Machine-learning estimates, not calculations

2H-tungsten(IV) selenide, La–Mo complex (La<sub>W</sub>–Mo<sub>W</sub>) by ML-predicted HSE06 hybrid DFT => binding energy E<sub>b</sub> for neutral pair from neutral constituents (energy released on pairing) 0.04 eV
gallium(III) antimonide, Ca–Zn complex (Ca<sub>Ga</sub>–Zn<sub>Ga</sub>) by estimated HSE06 hybrid DFT => binding energy E<sub>b</sub> for p-type limit, E<sub>F</sub> = E<sub>v</sub> (energy released on pairing) -0.04 eV
wurtzite AlN in P63mc, Ca on Al's site next to Mn on Al's site by ML-estimated HSE06 hybrid DFT (remark: shallow levels aren't counted) => acceptor level (0/-1) above E<sub>v</sub> 1.86 eV
wurtzite GaN in P63mc, interstitial Li next to interstitial Li by ML-predicted HSE06 hybrid DFT => binding energy E<sub>b</sub> for Li<sub>i</sub><sup>+1</sup> + Li<sub>i</sub><sup>+1</sup> -> (Li<sub>i</sub>-Li<sub>i</sub>)<sup>+2</sup> (energy released on pairing) -0.29 eV
θ-Al2O3 in C2/m, O on Al's site next to interstitial K by surrogate HSE06 hybrid DFT (remark: shallow levels aren't counted) => transition level (-2/-4) above E<sub>v</sub> 6.27 eV
monoclinic zirconium(IV) oxide, Ca–Co complex (Ca<sub>Zr</sub>–Co<sub>i</sub>) by surrogate HSE06 hybrid DFT => binding energy E<sub>b</sub> for neutral pair from neutral constituents (energy released on pairing) 5.4 eV
diamond cubic Si in Fd-3m, interstitial C next to interstitial Cl by estimated HSE06 hybrid DFT => binding energy E<sub>b</sub> for C<sub>i</sub><sup>-1</sup> + Cl<sub>i</sub><sup>0</sup> -> (C<sub>i</sub>-Cl<sub>i</sub>)<sup>-1</sup> (energy released on pairing) 2.23 eV
zinc monoxide, Au<sub>i</sub> diffusion, q = -1 by ML-predicted HSE06 hybrid DFT => migration barrier 0.89 eV
SnO in P4/nmm, W migration by the interstitial mechanism, tetragonal, charge +1 by surrogate r2SCAN meta-GGA => migration barrier 1.15 eV
alpha-quartz SiO2 in P3221, F on O's site next to interstitial O by surrogate HSE06 hybrid DFT => binding energy E<sub>b</sub> for F<sub>O</sub><sup>+1</sup> + O<sub>i</sub><sup>0</sup> -> (F<sub>O</sub>-O<sub>i</sub>)<sup>+1</sup> (energy released on pairing) 0.71 eV
zircon (ZrSiO<sub>4</sub>), Al–C complex (Al<sub>Si</sub>–C<sub>Zr</sub>) by estimated HSE06 hybrid DFT (remark: shallow levels aren't counted) => transition level (-3/-4) above E<sub>v</sub> 6.35 eV
ZnSe in F-43m, Sn migration by the vacancy mechanism, zinc-blende, on Zn's site, paired with a vacancy of Zn, charge 0 by ML-predicted r2SCAN meta-GGA => migration barrier 1.65 eV
beta-gallium sesquioxide, Ge–Ni complex (Ge<sub>Ga</sub>–Ni<sub>i</sub>) by surrogate HSE06 hybrid DFT (remark: shallow levels aren't counted) => triple donor level (+3/+2) above E<sub>v</sub> 2.08 eV
BN in F-43m, Li on B's site next to Zn on B's site by ML-estimated HSE06 hybrid DFT => binding energy E<sub>b</sub> for E<sub>F</sub> = E<sub>v</sub> + E<sub>g</sub>/2 (energy released on pairing) -1.45 eV
fluorite-type calcium difluoride in Fm-3m, diffusion of Ca-site B via Ca vacancies, q = -1 by surrogate HSE06 hybrid DFT => migration barrier 1.5 eV
cubic yttrium sesquioxide, Ge–S complex (Ge<sub>Y</sub>–S<sub>O</sub>) by estimated HSE06 hybrid DFT => binding energy E<sub>b</sub> for Ge<sub>Y</sub><sup>+1</sup> + S<sub>O</sub><sup>+4</sup> -> (Ge<sub>Y</sub>-S<sub>O</sub>)<sup>+5</sup> (energy released on pairing) 0.59 eV
zincblende SiGe, Sb–K complex (Sb<sub>Si</sub>–K<sub>i</sub>), ordered alloy structure by ML-HSE06 hybrid DFT => binding energy E<sub>b</sub> for p-type limit, E<sub>F</sub> = E<sub>v</sub> (energy released on pairing) -0.27 eV
rutile germanium(IV) oxide in P4<sub>2</sub>/mnm, La–Nb complex (La<sub>Ge</sub>–Nb<sub>Ge</sub>) by estimated HSE06 hybrid DFT => binding energy E<sub>b</sub> for neutral pair from neutral constituents (energy released on pairing) 3.59 eV
beta-trisilicon tetranitride in P6<sub>3</sub>/m, Hf–Be complex (Hf<sub>Si</sub>–Be<sub>i</sub>) by ML-HSE06 hybrid DFT => binding energy E<sub>b</sub> for p-type limit, E<sub>F</sub> = E<sub>v</sub> (energy released on pairing) 0.46 eV
4H-carborundum in P6<sub>3</sub>mc, Bi–Ru complex (Bi<sub>C</sub>–Ru<sub>Si</sub>) by estimated HSE06 hybrid DFT => binding energy E<sub>b</sub> for n-type limit, E<sub>F</sub> = E<sub>c</sub> (energy released on pairing) 0.91 eV
germanium, As–Zn complex (As<sub>Ge</sub>–Zn<sub>Ge</sub>) by ML-estimated HSE06 hybrid DFT => binding energy E<sub>b</sub> for As<sub>Ge</sub><sup>+1</sup> + Zn<sub>Ge</sub><sup>-2</sup> -> (As<sub>Ge</sub>-Zn<sub>Ge</sub>)<sup>-1</sup> (energy released on pairing) 0.87 eV
wurtzite beryllium monoxide in P6<sub>3</sub>mc, C–Si complex (C<sub>Be</sub>–Si<sub>Be</sub>) by ML-estimated HSE06 hybrid DFT (remark: shallow levels aren't counted) => transition level (0/-2) above E<sub>v</sub> 7.01 eV
hafnium zirconate in Pc, Be–F complex (Be<sub>Zr</sub>–F<sub>O</sub>), ordered alloy structure by surrogate HSE06 hybrid DFT => binding energy E<sub>b</sub> for E<sub>F</sub> = E<sub>v</sub> + E<sub>g</sub>/2 (energy released on pairing) 1.02 eV
HfSiO4 in I41/amd, Al on Si's site next to Zn on Si's site by surrogate HSE06 hybrid DFT (remark: shallow levels aren't counted) => double acceptor level (-1/-2) above E<sub>v</sub> 1.71 eV